Learned estimates of DFT results for possibly hypothetical materials (not simulated directly):

hexagonal GaVO3 [P6_3/mmc, hexagonal] by ML-r²SCAN+U and HSE06 => high-frequency dielectric constant 4.4
KNa2O(OH) [I4mm] by ML-r²SCAN => high-frequency dielectric constant 2.4